Estimates from a network trained on simulations for real and hypothetical materials (not first-principles results)

| crystal | symmetry | theory | formation enthalpy [eV per atom] |
|---|---|---|---|
| CuNiS2O8 | Fdd2 | ML-r²SCAN+U | -1.39 |